Surrogate-model predictions for materials that may not exist (not calculations)

| crystal | space group | system | method | remark | result |
|---|---|---|---|---|---|
| cubic LiNaSe | Fm-3m | Rh replacing Na, growth conditions giving the lowest defect formation energy | ML-r2SCAN with HSE06 band edges | further charges may be stable | formation energy with Fermi level in mid gap 1.65 eV |
| cubic Mg3Te4Zn | P-43m | Al replacing Mg, growth conditions giving the lowest defect formation energy | ML-r2SCAN+rVV10 with HSE06 band edges | further charges may be stable | formation energy with Fermi level in mid gap 0.00 eV |
| orthorhombic F4RaSr | Cmc2_1 | Ir at an interstitial site, growth conditions giving the lowest defect formation energy | ML-r2SCAN with HSE06 band edges | further charges may be stable | formation energy with Fermi level in mid gap 3.36 eV |
| MgZn4Te5 | P3m1 | Al on Zn's site | an ML model of the study of a defect (r2SCAN+rVV10, against HSE06's band edges, with one trapped carrier's self-interaction removed) | further charges may be stable | defect's formation energy in mid-gap, under the growth that favours it 0.18 eV |
| CaMoO4 | I41/a | interstitial H, in the growth that favours it most | ML-r2SCAN with HSE06 band edges | further charges may be stable | formation energy with Fermi level in mid gap 0.55 eV |
| monoclinic lithium hexatitanate | C2/m | N replacing O, growth conditions giving the lowest defect formation energy | ML-r2SCAN with HSE06 band edges | further charges may be stable | formation energy with Fermi level in mid gap 2.15 eV |
| monoclinic HfO7Ta2 | C2/c | H at an interstitial site | an ML model of the study of a defect (r2SCAN, against HSE06's band edges, with one trapped carrier's self-interaction removed) | further charges may be stable | defect's formation energy in mid-gap, under the growth that favours it -0.09 eV |
| tetragonal Cu2GaInS4 | I-4 | Ca replacing Ga, growth conditions giving the lowest defect formation energy | ML-r2SCAN with HSE06 band edges | further charges may be stable | formation energy with Fermi level in mid gap 1.14 eV |